These calculated values have been blurred a little, so none is exact.

What does approximate r2SCAN meta-GGA give for the lowest energy found relative to the nearest pair (charge +1, 4.64 Å apart) of a vacancy–N defect pair (V_{O}–N_{O}) in bixbyite In2O3? 0.6 eV.
For the activation energy of diffusion for vacancy-mediated vanadium diffusion on the Ta sublattice in bcc Ta, the approximate r2SCAN meta-GGA value is 3.3 eV.
Note on the Mn-on-Ga or Mn-on-In substitutional defect at the interface of In0.25Ga0.75N on (0001) GaN (2.85×10¹⁴ cm⁻²) (remark: a nearly equal site gives another shift): energy relative to the main interface site (in place of Ga, in the interior of In0.25Ga0.75N) with approximate HSE06 hybrid DFT is 0.0 eV.
Next is a Σ27(552) grain boundary in Mo with its roomy atom taken out and S for its tight atom, where approximate r2SCAN meta-GGA puts the segregation energy per defect at -2.1 eV.
